Values estimated by a neural network for materials that may not exist (not first-principles results):

| compound | space group | functional | remark | highest optical phonon frequency at Γ [cm⁻¹] |
|---|---|---|---|---|
| Mn4GaZn | P-1 | ML-DFT (r2SCAN) | without LO-TO splitting | 258 |
| trigonal BiKO$_6$Te | P312, #149 | ML-DFT (r2SCAN) | without LO-TO splitting | 657 |
| triclinic AlCuS$_5$Zn$_3$ | P$\bar{1}$, #2 | ML-r2SCAN+rVV10 | without LO-TO splitting | 450 |
| tetragonal CaF$_6$Mn$_2$ | I4/mmm, #139 | ML-r2SCAN+U | without LO-TO splitting | 449 |
| Zn19CrO20 | P42/mmc | ML-r2SCAN+U | without LO-TO splitting | 626 |
| orthorhombic Mn$_4$Nb$_6$O$_{24}$SrW | Pmm2, #25 | ML-r2SCAN+U | without LO-TO splitting | 888 |
| monoclinic Al$_2$MoO$_{12}$ReSr$_4$ | Pm, #6 | ML-r2SCAN+U | without LO-TO splitting | 839 |
| K3La3TaNb2Ag3O15 | C2/c | ML-hybrid DFT (HSE06) | without LO-TO splitting | 849 |
| monoclinic CCaCs$_3$O$_8$ | Cm, #8 | ML-DFT (r2SCAN) | without LO-TO splitting | 1703 |
| SrCaAl2Si2N6 | P1 | ML-DFT (r2SCAN) | without LO-TO splitting | 965 |
| monoclinic CdH$_2$O$_2$ | C2/c, #15 | ML-DFT (r2SCAN) | without LO-TO splitting | 3683 |
| monoclinic Br$_3$Cd$_4$Hg$_2$N$_3$ | P2/c, #13 | ML-r2SCANh | without LO-TO splitting | 868 |
| RaCa6Se3N3 | Pmma | ML-r2SCAN+rVV10 | without LO-TO splitting | 628 |
| tetragonal Bi$_2$Ru$_2$Sr | I4/mmm, #139 | ML-DFT (r2SCAN) | without LO-TO splitting | 206 |
| Hf3Ge4TiO16 | I-4m2 | ML-DFT (r2SCAN) | without LO-TO splitting | 871 |
| hexagonal Ga$_7$Mg$_4$Zn$_{21}$ | P6$_3$/mcm, #193 | ML-DFT (r2SCAN) | without LO-TO splitting | 259 |